Mg3Hg2Te5 (I-4m2), (100) surface by ML-r2SCAN => γ_surf 0.3 J/m²